Estimates, from a fitted model

# ML-estimated enthalpy of formation [eV/at.]; ML-estimated melting temperature [K]; ML-estimated total thermal conductivity [W/(cm K)]; ML-estimated bulk modulus [gigapascals]; ML-estimated Debye characteristic temperature [K]
SmLiCs2Cl6: -2.49 1000 0.0064 22.1 191
ZrSO5: -2.48 1500 0.053 78 460
Si0.47Ge0.53: -0.04 1400 0.93 86 460
Pd8Se: -0.09 1400 0.224 171 245
TbK3I6: -1.67 900 0.0060 11.3 116
Ag9PSe7: -0.17 1000 0.00261 45.5 144
SbW3: 0.24 2100 0.160 233 274
CuH6SeO7: -0.96 560 0.0206 32.4 358
Mn3Li6C2N6: -0.58 1200 0.0453 61 456
hexagonal Ga12CaO19 [P63/mmc]: -2.33 1800 0.051 198 566
ScH3O3: -2.08 910 0.0490 52 519
Y2SeO2: -3.57 2300 0.082 114 415
HgGd2S4: -1.73 1600 0.0147 71 207
Mn5.82N5.4O0.18: -0.45 1700 0.214 166 609
CrSm2Cs2O7: -2.76 1500 0.0127 58 256
Ge0.75Se0.25: -0.14 820 0.068 37.5 234